RuTe2(100)/cubic LaAlO3(100) junction, lattice match 2 | ML-r²SCAN+rVV10 | interface dipole 0.43 eV
Cmcm CaTi2O4(001) on Cmc21 Si2N2O(010) | ML-r²SCAN+rVV10 | interface dipole -1.85 eV
monoclinic HfO2(10-1)/Ge4As2Te7(0001) junction | ML-r²SCAN+rVV10 | interface dipole 0.31 eV
InSe(0001) [P63/mmc]/YOF(0001) junction | ML-r²SCAN+rVV10 | interface dipole -0.06 eV
Pnma ThSe2(100) on Pnma Sb2S3(100) | ML-r²SCAN+rVV10 | interface dipole 0.56 eV
Gd2BiO2(001)/Ca2ZnN2(001) junction | ML-r²SCAN+rVV10 | interface dipole 2.77 eV
Ti5Si3(10-10)/Ba3P4(100) junction | ML-r²SCAN+rVV10 | interface dipole 0.17 eV
MgCN2(01-12)/CuGaSe2(110) junction | ML-r²SCAN+rVV10 | interface dipole -1.34 eV